Machine-learning estimates, not calculations

## TiSi$_{2}$(010) [Cmcm] on top of oP$_{10}$-CrB$_{4}$(100)
surrogate r2SCAN+rVV10 results
interface separation energy: 4.47 J m-2

## cubic SrS(100) on top of orthorhombic SrSi$_{6}$N$_{8}$(100)
surrogate r2SCAN+rVV10 results
interface separation energy: 0.7 J m-2